Values estimated by a neural network for materials that may not exist (not calculations).

We ran ML-r²SCAN+rVV10 on a rhombohedral Bi₂Te₃(0001)/cubic LaAlO₃(110) junction and found that its shortest interfacial contact distance is 3.1 Å. When a hexagonal Pd₂Si(0001)/cubic SiGe(110) junction is calculated with ML-r²SCAN+rVV10, the shortest interfacial contact distance is 2.4 Å. We ran ML-r²SCAN+rVV10 on a cubic Au(111)/tetragonal Mn₃Ga(001) junction and found that its shortest interfacial contact distance is 2.7 Å. We ran ML-r²SCAN+rVV10 on a cubic Au(100)/cubic Pt(100) junction and found that its shortest interfacial contact distance is 2.7 Å. When Fm-3m SrO(100) on R-3m Sr3V2O8(0001) is calculated with ML-r²SCAN+rVV10, the shortest interfacial contact distance is 2.5 Å. When a cubic LiF(100)/tetragonal HfO₂(100) junction is calculated with ML-r²SCAN+rVV10, the shortest interfacial contact distance is 1.9 Å. We ran ML-r²SCAN+rVV10 on P-6m2 WC(11-20) on I4/mmm Pt2Si(101) and found that its shortest interfacial contact distance is 2.1 Å. When a hexagonal WC(112̄0)/monoclinic Ta₂O₅(100) junction is calculated with ML-r²SCAN+rVV10, the shortest interfacial contact distance is 2.0 Å.